To the reader: each result here is what a machine-learned model estimates the named functional would give, not a calculation or measurement. Some random noise has been added.

The surrogate HSE06 value of the binding energy (positive if they attract) (between neutral defects) for interstitial Mn next to interstitial Pd in 2H-MoS2 (P63/mmc) is 1.2 eV.
Estimated best-site segregation energy (interface minus semiconductor interior) for one Ti atom in an interstitial position at the Ni5Ga3/Si (100) interface (remark: an idealized interface) (surrogate r2SCAN): -1.12 eV.
At the surrogate HSE06 level, the defect-defect binding energy for a defect pair in 1L WSe2 with a single As atom replacing W next to Ba substituting for W (remark: all defects neutral) is 1.34 eV.
The table lists the surrogate HSE06 binding energy (positive if they attract) (between neutral defects) for Bi on O's site next to interstitial S in HfZrO4 (Pc, an ordered alloy) as 1.2 eV.
For reference, the surrogate r2SCAN work of separation after relaxation for Sr (111) on TaN-terminated ε-Fe2N-type Ta2N (-12-11) with 2.9e14 atoms/cm² of S between them (remark: not checked against measurements) is 1.4 J/m2.
If you need the binding energy (positive if they attract) (between neutral defects) for vanadium on the Si site next to Na on the Ge site in zinc blende Si$_{0.5}$Ge$_{0.5}$ (an ordered alloy), surrogate HSE06 gives 2.5 eV.
Method: surrogate HSE06; property: attachment energy (one extra neutral interstitial joining a neutral cluster, positive if bound); structure: a vacant site bordered by four Sn in substitutional positions in Ge (germanium) with one Mo atom in an interstitial position attached; value: about 2.4 eV.
Density functional theory with surrogate HSE06 puts the E_b (neutral pair from neutral constituents, positive if bound) for Mn on Ge's site next to interstitial Nb in zinc-blende SiGe (F-43m, an ordered alloy) at 2.51 eV.
Method: surrogate r2SCAN+rVV10; property: relaxed film-substrate work of separation; structure: Ti-terminated aluminium diboride-type TiB2 (0001) covered first with S at a coverage of 0.41 ML and then with TiN (001) (remark: this method has passed no lab check, and failed one on pairs that react); value: about 1.4 J/m2.
This section concerns a vacant site bordered by two B and one P in substitutional positions in diamond cubic Si (Fd-3m), whose vacancy-dopant cluster binding energy (amount by which the neutral cluster lies below all its isolated neutral parts) in surrogate HSE06 is 3.0 eV.
Entry for an interface holding 11.0 atoms of Mn per square nanometre between CuAu (101) and rutile-type SnO2 (101) (remark: not checked against measurements): surrogate r2SCAN work of separation (relaxed, with the impurity staying on whichever surface gives the lower energy) = about 1.4 J/m2.
What does surrogate HSE06 give for the binding energy (positive if they attract) (between neutral defects) of the Au_{Ge}-N_{Si} complex in zincblende Si0.5Ge0.5 (alloy with ordered site occupancy)? about 1.70 eV.
For the interfacial dopant segregation energy for one Al atom in an interstitial position at the B0.9Hf0.1O1.55/Si (100) interface (remark: an idealized interface; a learned potential made the glass), the surrogate r2SCAN value is about -1.6 eV.
System: an extra Hf atom between lattice sites at the plane of contact between GdSi (FeB type) and SiGe (100) (remark: an idealized interface); functional: surrogate r2SCAN; dopant segregation energy (best interface site relative to the semiconductor interior, negative if the interface is preferred): about -2.7 eV.
The surrogate r2SCAN+rVV10 number for the relaxed work of separation (impurity left on the energetically preferred surface) of the Ni (001)/B-type pentoxide-type Nb2O5 (110) stack with F at a coverage of 0.83 ML between the layers (remark: this method failed a lab check: a work of adhesion's change between two substrates) is about 0.8 J/m2.
Property: sequential binding energy (energy with which the preformed neutral cluster holds one further neutral interstitial); system: a dopant-vacancy complex of composition Te3V in diamond cubic Si (Fd-3m) with an interstitial H atom attached; surrogate HSE06 value: 2.54 eV.
